Provenance: each value below was estimated by a machine-learned model emulating the named method, and none was calculated or measured. Some random noise has been added.

For NiAl(110) on rutile-type MgF2(100) with S at a coverage of 0.29 ML trapped beneath the film (remark: this method failed a lab check: a work of adhesion's change between two substrates), the surrogate r2SCAN+rVV10 interfacial work of separation is 0.4 J/m².
Density functional theory with surrogate HSE06 puts the neutral complex binding energy for the first-neighbour pair formed by an extra O atom between lattice sites and an interstitial Au atom in germanium at 1.37 eV.
Surrogate r2SCAN relaxed work of adhesion for Pt(111) deposited over an amount of S equivalent to 2/3 ML on orthorhombic perovskite-type LaInO3(001) (remark: not checked against measurements): 0.2 J/m2.
Evaluating the separation energy per unit area (after relaxation, impurity kept on the side that minimizes the energy) for Zn(0001) in contact with rhombohedral trifluoride-type AlF3(01-12) across an interface containing 12.5 atoms of H per square nanometre (remark: this method failed a lab check: a work of adhesion's change between two substrates) with surrogate r2SCAN+rVV10 gives about 0.2 J/m².
As for the 1NN complex of interstitial Pd with an interstitial Ti atom in 3C-SiC, the neutral-pair binding energy (positive when the pair is more stable than its separate neutral parts) with surrogate HSE06 comes out at about 2.7 eV.
